Estimates from a network trained on simulations for materials that may not exist.

crystal  space group  case  method  change in net magnetisation [μ_B]
Ba3Ta2O8  Cmce, no. 64  neutral oxygen vacancy (V_O), at the O-rich extreme  ML-r2SCAN meta-GGA  0.00
ordered Ga0.25Al1.75O3  R-3, no. 148  neutral oxygen vacancy (V_O), at the O-rich extreme  ML-r2SCAN meta-GGA  0.00
Co8PdAs8  Fm-3m, no. 225  neutral cobalt vacancy (V_Co), at the Co-rich extreme  ML-r2SCAN meta-GGA  0.06
LaCr2Al20  Fd-3m  neutral Al vacancy, Al-rich  ML-r2SCAN meta-GGA  -0.06
Fe2Ti4O11  C2/m  neutral O vacancy, O-rich  ML-r2SCAN meta-GGA  0.02
ordered Ba0.25Sr0.25Ca0.5SnO3  I4/mmm, no. 139  neutral oxygen vacancy (V_O), at the O-rich extreme  ML-r2SCAN meta-GGA  -0.01
BaCu2As2  I4/mmm, no. 139  neutral barium vacancy (V_Ba), at the Ba-rich extreme  ML-r2SCAN meta-GGA  -0.01
Ni2SbS2  P2_1/m, no. 11  neutral nickel vacancy (V_Ni), at the Ni-rich extreme  ML-r2SCAN meta-GGA  0.00
Cd6PdO8  Fm-3m  neutral Pd vacancy, Pd-rich  ML-r2SCAN meta-GGA  1.44
NaSc2F7  Cmmm  neutral Na vacancy, Na-rich  ML-r2SCAN meta-GGA  1.03
Ag2GeTe3  Imm2  neutral Ag vacancy, Ag-rich  ML-r²SCAN+rVV10  -0.01
Mg9Mn2Al18Cu10  Fd-3m  neutral Mn vacancy, Mn-rich  ML-r2SCAN meta-GGA  2.54
Fe3Ru4Zn  Pmmm, no. 47  neutral iron vacancy (V_Fe), at the Fe-rich extreme  ML-r2SCAN meta-GGA  3.48
ZrBS2  P4/nmm, no. 129  neutral zirconium vacancy (V_Zr), at the Zr-rich extreme  ML-r2SCAN meta-GGA  0.00
Ir3Al4  Pnma, no. 62  neutral aluminum vacancy (V_Al), at the Al-rich extreme  ML-r2SCAN meta-GGA  0.00
indium(II) telluride  Pnnm, no. 58  neutral tellurium vacancy (V_Te), at the Te-rich extreme  ML-r2SCAN meta-GGA  0.01